Estimated by a model fitted to DFT

{"formula": "Fm-3m YSb(100) on R-3m RbLaS2(10-14)", "xc": "estimated r2SCAN+rVV10", "remark": "this method failed a lab check: work of separation", "separation work [J/m²]": 1}
{"formula": "YB4 (100)/Ta2GaC (0001)", "xc": "estimated r2SCAN+rVV10", "separation work [J/m²]": 3.1}
{"formula": "TaS3 (10-2)/Se (10-10)", "xc": "estimated r2SCAN+rVV10", "remark": "this method failed a lab check: work of separation", "separation work [J/m²]": 0.2}
{"formula": "TiO2 (112) (I41/amd)/cubic BN (110)", "xc": "estimated r2SCAN+rVV10", "separation work [J/m²]": 0.7}